Properties predicted by machine learning for real and hypothetical materials (not simulated directly):

[ML-r2SCAN+rVV10] tetragonal Na2MnGeS4 (I-4) (remark: without LO-TO splitting): highest zone-center phonon = 373 cm⁻¹
[ML-HSE06 + SOC] interface of InAsP (31.25% P) with InAsP (68.75% P), coherently strained to (001)-oriented InP (remark: this method failed a lab check): electron barrier from the first layer into the second = 0.17 eV
[ML-r2SCAN+rVV10] (01-12)-oriented rhombohedral Bi4Te2S surface (R-3m): work function = 4.28 eV
[ML-r2SCAN and PBEsol+U] Bi6MnSm2S14 (P3): static dielectric constant = 46.8
[ML-r2SCAN+rVV10 with HSE06 band edges] Na(110) on top of LaOCl(001): electron barrier = 0.50 eV
[ML-r2SCAN] SiTeS (P3221), (01-11) surface: ionization energy = 5.62 eV
[ML-r2SCAN] rhombohedral NiMnS3 (R-3): plasma frequency = 0.82 eV
[ML-r2SCAN+U] CsCr3S8 (C2/m) (remark: without LO-TO splitting): highest zone-center phonon = 496 cm⁻¹
[ML-r2SCAN+rVV10 with HSE06 band edges] Pm-3m LaZn(111) on P-3m1 ZrS2(0001) (remark: this method failed a lab check): electron barrier = 0.19 eV
[ML-HSE06] rhombohedral TlV4S8 (R3m), N at the S position (remark: further charges may be stable): transition level above valence band (0/-1) = 0.29 eV
[ML-r2SCAN] non-crystalline 57Y2O3–18.4Sc2O3–24.6SiO2 (mol%) (remark: a learned potential made the glass): formation energy = -3.47 eV/atom
[ML-r2SCAN+rVV10] (101)-oriented tetragonal AgZn2GaTe4 surface (I-42m), from the bulk band edges: ionization energy = 5.22 eV
[ML-r2SCAN+rVV10] orthorhombic Sr5SiSnSb6 (Pbam): formation energy = -0.89 eV per atom
[ML-r2SCAN] hexagonal Mg5Ag (P-62m): plasma frequency = 6.50 eV
[ML-HSE06] KBa7InSn6Te7O42 (P3): estimated band gap = 4.14 eV
[ML-r2SCAN] triclinic TaAgSn3Bi8MoO24 (P1): bulk modulus = 77 GPa
[ML-r2SCAN] hexagonal Al16Cu5Ni15Ag12 (P-6m2): plasma frequency = 4.66 eV
[ML-r2SCAN] tetragonal Ta4NbMn5 (P4/mmm): plasma frequency = 4.26 eV
[ML-r2SCAN] Ni4B3 on Si(110), with segregated H: interface energy = 0.63 J/m²
[ML-HSE06] (010)-oriented orthorhombic RbPbLaF6 surface (Imm2), from the bulk band edges: ionization energy = 7.68 eV
[an ML model of a dielectric-dependent hybrid + SOC] interface of Sr0.5Pb0.5HfO3 with SrHfO3, coherently strained to (001)-oriented PbHf0.25Sn0.75O3 (remark: this method failed a lab check): electron barrier from the first layer into the second = 0.85 eV
[ML-r2SCAN] tetragonal IrZn8 (I4/mmm): shear modulus = 39.6 GPa
[ML-r2SCAN] hexagonal Li3Ru2Ge (P6_3/mmc), neutral Li vacancy, Li-rich: formation energy = 0.89 eV
[ML-HSE06] monoclinic K3Ca(AsO4)2 (C2/m): estimated band gap = 2.34 eV
[ML-r2SCAN with HSE06 band edges] triclinic AlNbO4 (P-1), Nb vacancy (remark: further charges may be stable): transition level above valence band (+1/0) = 1.53 eV
[ML-r2SCAN+D3] non-crystalline Ge37Ga7S26Se30 (remark: a learned potential made the glass): formation energy = -0.25 eV/atom
[ML-r2SCAN] (0001)-oriented rhombohedral KEr4Si4 surface (R3m): work function = 1.95 eV
[ML-r2SCAN] monoclinic Hf8Zn4Cu3NiIr2 (Pm): shear modulus = 54 GPa
[ML-r2SCAN] Mo2N/InGaP2(001): interface energy = 0.88 J/m²
[ML-r2SCAN, from the Fermi surface] Sr4LaIn3 (Im-3m): mean plasma frequency = 3.20 eV
[ML-r2SCAN+rVV10] non-crystalline 39CaO–17.6B2O3–35.2SiO2–8.2Al2O3 (mol%) (remark: a learned potential made the glass): formation energy = -3.04 eV/atom
[ML-r2SCAN] a-Zr51Al36B13 (remark: a learned potential made the glass): density = 5.13 g/cm³